Estimates for ideal, clean interfaces

According to ML-estimated r2SCAN+rVV10, Pm-3m YMg(110) on Fm-3m BaF2(110) (remark: this method failed a lab check: work of separation) has a work of separation W_sep of 0.76 J/m^2. According to ML-estimated r2SCAN+rVV10, fcc Au(110) on a tetragonal TiH2(101) substrate has a work of separation W_sep of 2.01 J/m^2. At the ML-estimated r2SCAN+rVV10 level, P63/mmc NiSb(10-11) on Fm-3m NiSi2(111) shows a work of separation W_sep of 2.34 J/m^2. At the ML-estimated r2SCAN+rVV10 level, trigonal Ti2O(0001) on an orthorhombic HfSi(110) substrate shows a work of separation W_sep of 3.48 J/m^2. At the ML-estimated r2SCAN+rVV10 level, C15 ScNi2(100) on a hexagonal AuSn(10-11) substrate shows a work of separation W_sep of 2.94 J/m^2. At the ML-estimated r2SCAN+rVV10 level, P-6m2 MoP(10-10) on P-4m2 HgCdTe2(001) [zincblende (100)] (remark: this method failed a lab check: work of separation) shows a work of separation W_sep of 0.61 J/m^2. At the ML-estimated r2SCAN+rVV10 level, monoclinic Pt6Si5(001) on a cubic Rb2PtCl6(111) substrate (remark: this method failed a lab check: work of separation) shows a work of separation W_sep of 0.66 J/m^2. At the ML-estimated r2SCAN+rVV10 level, fcc Pd(100) on a marcasite-type NiSb2(101) substrate shows a work of separation W_sep of 3.09 J/m^2. At the ML-estimated r2SCAN+rVV10 level, α-silicon nitride-type Si3N4(10−10) with a La(111) overlayer (remark: this method failed its lab check) shows a work of separation W_sep of 3.4 J/m^2. At the ML-estimated r2SCAN+rVV10 level, I4/m Ti5Te4(100) on I-42d CuGaS2(110) (remark: this method failed a lab check: work of separation) shows a work of separation W_sep of 0.63 J/m^2. At the ML-estimated r2SCAN+rVV10 level, C40 TaGe2(10-10) on a tetragonal AlInAs2(112) [zincblende (110)] substrate (remark: this method failed a lab check: work of separation) shows a work of separation W_sep of 1.46 J/m^2. According to ML-estimated r2SCAN+rVV10, cubic SrO(100) on a cubic ZnGa2O4(100) substrate has a work of separation W_sep of 1.18 J/m^2.